crystal  space group  method  predicted minimum direct energy gap [eV]
KO$_{6}$Rh$_{2}$V  C2/c  ML-DFT (r2SCAN)  1.18
Rb2Se3  Cmc21  ML-HSEsol  1.62
SrCa2O3  Immm  ML-r2SCAN+rVV10  4.02
CsCuPS$_{4}$  I4/mcm  ML-hybrid DFT (HSE06)  1.84
B$_{3}$K  I4/mcm  ML-DFT (r2SCAN)  1.01
HfIrLiSn  F-43m  ML-hybrid DFT (HSE06)  2.74
K$_{3}$O$_{4}$Zn  Fmm2  ML-r2SCAN+U  1.37
Ba2Be2Si7S18  C2/m  ML-r2SCAN+rVV10  3.13
PdSSe  Pca2$_{1}$  ML-GW (G0W0@r2SCAN)  1.27
AsSbSi  Pbam  ML-r2SCANh  1.50
ordered CdSb$_{0.5}$As$_{0.5}$  P2$_{1}$2$_{1}$2$_{1}$  ML-hybrid DFT (HSE06)  0.64
barium hexafluorohafnate (BaHfF$_{6}$)  Fm-3m  ML-DFT (r2SCAN)  7.88
Ag3GaSnO5  P31m  ML-r2SCAN+rVV10  0.70
stannous selenide (SnSe)  P2$_{1}$3  ML-hybrid DFT (HSE06)  1.71
RbCaPuS3  P1  ML-hybrid DFT (HSE06)  2.39
Cl$_{7}$Cs$_{3}$Ga  P2$_{1}$/c  ML-r2SCAN+U+rVV10  0.88
Zn3NiO4  Cm  ML-r2SCAN+U  1.05
GeSe  Cmc21  ML-DFT (r2SCAN)  1.05
CaCuO$_{6}$Pt$_{2}$  C2/m  ML-hybrid DFT (HSE06)  3.33
GaI$_{6}$Tl$_{2}$Y  R-3  ML-r2SCAN+rVV10  2.67
Mn$_{3}$Se$_{4}$TlZr  Ima2  ML-hybrid DFT (HSE06)  1.99
cesium hexachlorotungstate(IV) (Cs$_{2}$WCl$_{6}$)  P312  ML-r2SCAN+rVV10  0.83
Cs$_{3}$F$_{7}$Mg$_{2}$  I4/mmm  ML-hybrid DFT (HSE06)  8.49
O$_{4}$PdTi  P2$_{1}$2$_{1}$2  ML-hybrid DFT (HSE06)  2.21
P$_{2}$S$_{7}$ScTl  C2  ML-hybrid DFT (HSE06)  3.15
F$_{17}$LiO$_{3}$S$_{2}$Se  C2/m  ML-hybrid DFT (HSE06)  6.07
Ca$_{3}$CuLiO$_{6}$  R-3c  ML-hybrid DFT (HSE06)  2.58
S$_{6}$Sc$_{4}$Se$_{2}$Ti  R3m  ML-hybrid DFT (HSE06)  1.24
Al$_{3}$C$_{3}$In$_{2}$N  P6$_{3}$/mmc  ML-hybrid DFT (HSE06)  1.62
Cl$_{6}$Cs$_{3}$V  C2/c  ML-hybrid DFT (HSE06)  3.12
calcium gallium sulfide (CaGa$_{2}$S$_{4}$)  R-3m  ML-hybrid DFT (HSE06)  1.88
F$_{4}$K$_{5}$O$_{27}$V$_{10}$Yb  P-1  ML-DFT (r2SCAN)  1.19